Learned estimates of DFT results (not first-principles results)

AlNbO3 (space group R-3), neutral O vacancy, O-rich by ML-DFT (r2SCAN) -> formation enthalpy 6.21 eV
Sc5Os2In4 (space group Pbam), neutral Sc vacancy, Sc-rich by ML-r2SCAN+rVV10 -> formation enthalpy 2.38 eV
Mn2Fe5OF2 (space group P2/m), neutral Mn vacancy, Mn-rich by ML-DFT (r2SCAN) -> formation enthalpy 1.17 eV
Ir3Ga2 (space group Pnma), neutral Ir vacancy, Ir-rich by ML-DFT (r2SCAN) -> formation enthalpy 0.42 eV
C8H7N3S2 (space group P212121, no. 19), neutral N vacancy, N-rich by ML-DFT (r2SCAN) -> formation enthalpy 1.00 eV
InGa2AlO6 (space group C2), neutral O vacancy, O-rich by ML-DFT (r2SCAN) -> formation enthalpy 4.50 eV
C7H7BrN2S (space group P-1, no. 2), neutral S vacancy, S-rich by ML-DFT (r2SCAN) -> formation enthalpy 0.96 eV
TlBa7Sc4Nb4O24 (space group P-43m, no. 215), neutral O vacancy, O-rich by ML-DFT (r2SCAN) -> formation enthalpy 2.09 eV
DyBi (space group Fm-3m), neutral Bi vacancy, Bi-rich by ML-DFT (r2SCAN) -> formation enthalpy 3.44 eV
Tm2PdSiSe4 (space group P-3m1, no. 164), neutral Se vacancy, Se-rich by ML-DFT (r2SCAN) -> formation enthalpy 2.66 eV
FeTaO4 (space group Cmmm), neutral O vacancy, O-rich by ML-DFT (r2SCAN) -> formation enthalpy 4.47 eV
Sr4BaMn2Se6S2 (space group P-4m2, no. 115), neutral Sr vacancy, Sr-rich by ML-DFT (r2SCAN) -> formation enthalpy 6.18 eV
C8H20N6O4S2 (space group P-1, no. 2), neutral N vacancy, N-rich by ML-DFT (r2SCAN) -> formation enthalpy 1.74 eV
Ge2TaO6 (space group Pc), neutral Ge vacancy, Ge-rich by ML-DFT (r2SCAN) -> formation enthalpy 1.56 eV
CaSiAm6S8 (space group P1, no. 1), neutral S vacancy, S-rich by ML-r2SCAN+rVV10 -> formation enthalpy 4.32 eV
Fe2NiIr3 (space group Cmmm), neutral Ir vacancy, Ir-rich by ML-DFT (r2SCAN) -> formation enthalpy 1.85 eV
CaPdSi (space group P21/c, no. 14), neutral Ca vacancy, Ca-rich by ML-DFT (r2SCAN) -> formation enthalpy 2.83 eV
BaCo2GaO4F (space group I4/mcm, no. 140), neutral Ba vacancy, Ba-rich by ML-DFT (r2SCAN) -> formation enthalpy 6.75 eV
Lu5Th10Ni2Sn6Pt (space group R-3m, no. 166), neutral Sn vacancy, Sn-rich by ML-DFT (r2SCAN) -> formation enthalpy 3.59 eV
Lu3AlO6 (space group R-3), neutral Lu vacancy, Lu-rich by ML-DFT (r2SCAN) -> formation enthalpy 13.72 eV
NaLaNiWO6 (space group P21, no. 4), neutral O vacancy, O-rich by ML-DFT (r2SCAN) -> formation enthalpy 5.48 eV
IrGeO4 (space group Cmmm, no. 65), neutral O vacancy, O-rich by ML-DFT (r2SCAN) -> formation enthalpy 3.65 eV
Al2TeSe4 (space group I4/m), neutral Te vacancy, Te-rich by ML-r2SCAN+rVV10 -> formation enthalpy 1.66 eV
Ag2ZrAl (space group Fm-3m, no. 225), neutral Al vacancy, Al-rich by ML-DFT (r2SCAN) -> formation enthalpy 1.82 eV